Surrogate-model predictions

According to ML-predicted HSE06, Ge on Si's site next to interstitial Li in α-quartz SiO2 (remark: shallow levels aren't counted) has a ε(+1/-1) above the valence band maximum of 5.45 eV.